Properties predicted by machine learning for real and hypothetical materials.

I2TeSe2 (space group I41md), chromium substitutional on tellurium (Cr_Te) | ML-r2SCAN+rVV10 with HSE06 band edges (remark: further charges may be stable) | transition level above valence band (+1/0): 0.16 eV
GeS2 (germanium disulphide) (space group P21/c), aluminum substitutional on germanium (Al_Ge) | ML-r2SCAN+rVV10 with HSE06 band edges (remark: further charges may be stable) | transition level above valence band (+1/0): 0.54 eV
BaBi2B4O10 (space group P21/c), barium-on-bismuth antisite defect (Ba_Bi) | ML-HSE (remark: further charges may be stable) | transition level above valence band (+1/0): 0.36 eV
Al2Fe2MoWO9 (space group Cm), interstitial O | ML-r2SCAN with HSE06 band edges (remark: further charges may be stable) | transition level above valence band (+1/0): 0.58 eV
Bi(BF4)3 (space group P63/m), Ga on Bi's site | ML-r2SCAN with HSE06 band edges (remark: further charges may be stable) | transition level above valence band (+1/0): 1.73 eV
ZnSiAs2 (space group I-42d), interstitial As | ML-r2SCAN with HSE06 band edges (remark: further charges may be stable) | transition level above valence band (+1/0): 0.76 eV
NaLi3GeO4 (space group I41/a), fluorine substitutional on oxygen (F_O) | ML-r2SCAN with HSE06 band edges (remark: further charges may be stable) | transition level above valence band (+1/0): 4.11 eV
KLi4NbO5 (space group P-1), nitrogen substitutional on oxygen (N_O) | ML-HSE (remark: further charges may be stable) | transition level above valence band (+1/0): 1.41 eV
CuMgVO4 (space group Cmcm), oxygen vacancy (Vac_O) | ML-DD-RSH-CAM (remark: further charges may be stable) | transition level above valence band (+1/0): 2.34 eV
TeSe2O6 (space group P42/nbc), oxygen self-interstitial (O_i) | ML-r²SCAN (remark: further charges may be stable) | transition level above valence band (+1/0): 0.47 eV
Mg2Sn2AsP3 (space group C2), oxygen substitutional on arsenic (O_As) | ML-r2SCAN with HSE06 band edges (remark: further charges may be stable) | transition level above valence band (+1/0): 0.68 eV
Ca2BiO2(AsO4) (space group Cmc21), vanadium substitutional on bismuth | ML-DD-RSH-CAM (remark: further charges may be stable) | transition level above valence band (+1/0): 2.30 eV